Rough figures, taken from calculations and perturbed at random.

The approximate r²SCAN data give the ΔE relative to the closest pair (lowest found, q = +2, d = 5.13 Å) for the Zr_In–Hf_In complex in c-In2O3 as about -0.2 eV.
Result for Hf on Si's site next to N on O's site in alpha-quartz SiO2 (P3221), approximate r²SCAN level, ΔE relative to the closest pair (lowest found, q = -1, d = 3.53 Å): about -0.47 eV.
Entry for the Hf_Al–Cl_O complex in alpha-Al2O3: approximate r²SCAN ΔE relative to the closest pair (lowest found, q = +2, d = 3.86 Å) = 0.04 eV.
Within approximate r²SCAN, the ΔE relative to the closest pair (lowest found, q = 0, d = 4.37 Å) for the Ge_Al–Ca_Al complex in AlN comes to 0.3 eV.
For O on S's site next to P on S's site in 2H-MoS2 (P63/mmc), the approximate r²SCAN ΔE relative to the closest pair (lowest found, q = -1, d = 4.77 Å) is 0.13 eV.
The ΔE relative to the closest pair (lowest found, q = 0, d = 4.52 Å) obtained with approximate r²SCAN for the Bi_Si–B_Si complex in Si is 0.4 eV.
In this work, the ΔE relative to the closest pair (lowest found, q = -2, d = 3.23 Å) for the C_N–Al_Si complex in orthorhombic Si2N2O (Cmc21) at the approximate r²SCAN level is -1.0 eV.
Within approximate r²SCAN, the ΔE relative to the closest pair (lowest found, q = -1, d = 4.52 Å) for the Sb_Si–Pt_Si complex in Si comes to 0.02 eV.
